Surrogate-model predictions

Task: estimate the ML-HSE06 result for the niobium–lutetium complex (Nb_{W}–Lu_{W}) in tungstenite (S2W) in No. 194.
Answer: binding energy (positive if they attract) (between neutral defects) -0.2 eV